At the ML-r2SCAN level, the (1 0 -1) surface of triclinic KBiCl4 (P-1, no. 2) shows a γ_surf of 0.12 J m⁻².
At the ML-r2SCAN level, the (0 0 1) surface of tetragonal La2Al3Zn4Sn (P4/nmm, no. 129) shows a vacuum work function of 3.85 eV.
According to ML-HSE06, Ba4CaIn2GeSe7 (P-3) has a predicted band-gap energy of 1.33 eV.
According to ML-r2SCAN, rhombohedral CoSi64 (R-3m, no. 166) has a r2SCAN-BTE orientationally averaged lattice thermal conductivity at room temperature in the isotopically pure limit of 36 W/m·K.
At the ML-r2SCAN level, amorphous Si73Al17Y10 oxide (remark: a learned potential made the glass) shows a form. energy of -3.03 eV per atom.
According to ML-r2SCAN, amorphous Ge46Al43Ti11 oxynitride with 32% N (remark: a learned potential made the glass) has a form. energy of -2.07 eV per atom.
According to ML-HSE06, O on Cl's site in DyOCl (P4/nmm) (remark: further charges may be stable; 4f levels left out) has a (0/-1) defect level above the top of the valence band of 2.32 eV.
According to ML-r2SCAN+rVV10, amorphous Nb0.58Ti0.16Ta0.15Ga0.11O2.31 (remark: a learned potential made the glass) has a mass density ρ_m of 4.77 g/cm³.
According to ML-r2SCAN+rVV10, the (11-20) surface of Fr3EuInSnH7 (P3m1) has an ionization energy of 2.94 eV.
At the ML-HSE06 level, hexagonal Nb6Zn4Ni7Rh (P-62m, no. 189) shows a predicted band-gap energy of 0.00 eV.
According to ML-HSE06 + SOC, a Ge/Al0.125Ga0.875As0.8125Sb0.1875 heterostructure, (001) orientation, at the in-plane lattice constant of GaAs (remark: this method failed a lab check) has a valence band offset of Ge with respect to Al0.125Ga0.875As0.8125Sb0.1875 of 0.36 eV.
At the ML-r2SCAN level, monoclinic LaTaN3 (P2_1/c, no. 14) shows a hole effective mass of 1.04 m0.